interface between OsO₂ and CdSe(0001); ML-DFT (r2SCAN); interface energy: 0.1 J/m²